README: all listed values are machine-learned estimates of what the stated method would give and should not be cited as calculations or measurements. Some random noise has been added.

What does ML-predicted HSE06 give for the association energy (energy released on pairing, with all species neutral) of N substituting for Si immediately neighbouring substitutional vanadium on the Ge site in SiGe (F-43m)? 2.4 eV.
Using ML-predicted HSE06, we find that the binding energy (neutral pair relative to its separate neutral parts, positive if bound) for a defect pair in Si with one Li atom in an interstitial position next to Ta at an interstitial site is 0.87 eV.
The ML-predicted HSE06 number for the interstitial trapping energy (energy before capture minus energy after, neutral charge states throughout) of interstitial Li added to a vacant site bordered by three Ga in substitutional positions in germanium is 1.38 eV.
Our ML-predicted HSE06 estimate of the incremental binding energy (separate cluster and interstitial minus the combined complex, all neutral) for germanium containing O at an interstitial site attached to a vacant site bordered by four Sn in substitutional positions is about 1.53 eV.
With ML-predicted HSE06, the association energy (energy released on pairing, with all species neutral) for a single Na interstitial immediately neighbouring the Nb_i defect in Si is about 1.3 eV.
Method: ML-predicted HSE06; property: neutral-state binding energy; structure: the vanadium interstitial adjacent to a single N atom replacing Si in Si (Fd-3m); value: 2.0 eV.
Result for Zr occupying one Si site as a nearest neighbour of the Mg_Si substitutional defect in silicon (remark: all defects neutral), ML-predicted HSE06 level, defect-pair binding energy: 1.9 eV.
Result for the first-neighbour pair formed by an extra S atom between lattice sites and Be at a site normally held by Ge in SiGe, ordered as zinc blende (the real alloy is random) (remark: all defects neutral), ML-predicted HSE06 level, pair binding energy: 1.6 eV.
System: the MgGaV cluster in Ge; functional: ML-predicted HSE06; total neutral-cluster binding energy: 2.5 eV.
In this work, the stepwise interstitial binding energy for S at an interstitial site added to a monovacancy with two Al substituted in its first shell in germanium (remark: all defects neutral) at the ML-predicted HSE06 level is about 4.7 eV.
If you need the neutral-pair binding energy for interstitial vanadium as a nearest neighbour of one Pt atom in an interstitial position in SiGe, ordered as zinc blende (the real alloy is random), ML-predicted HSE06 gives 1.3 eV.
In the case of Ta at an interstitial site attached to the dopant-decorated vacancy TeV in Ge (remark: all defects neutral), the binding energy of the added interstitial from ML-predicted HSE06 is about 2.83 eV.
If ML-predicted HSE06 is used for the nearest-neighbour configuration of Zr at an interstitial site and an interstitial Fe atom in SiGe, the resulting defect binding energy (pair and separate parts all uncharged, positive means bound) is 1.62 eV.
Evaluating the defect-pair binding energy (all species neutral, positive for attraction) for a substitutional Sn atom in the first coordination shell of Ag at a site normally held by Ge in germanium with ML-predicted HSE06 gives 0.1 eV.
We consider a dopant-vacancy complex of composition In2B2V in Si (Fd-3m), for which the ML-predicted HSE06 total binding energy (neutral cluster relative to all its separate neutral parts, positive if bound) is about 4.4 eV.
Checked the ML-predicted HSE06 pair binding energy (neutral charge states, negative if unbound) for the first-neighbour pair formed by an interstitial C atom and P at a site normally held by Ge in SiGe and got about 1.67 eV.
Our ML-predicted HSE06 estimate of the binding energy (cost of moving the two defects far apart, all species neutral) for Si with a substitutional Cd atom sitting right next to an extra Cu atom between lattice sites is 1.5 eV.
The ML-predicted HSE06 prediction for the binding energy (cost of moving the two defects far apart, all species neutral) of the nearest-neighbour configuration of a single Ag interstitial and Bi occupying one Si site in SiGe is 0.3 eV.
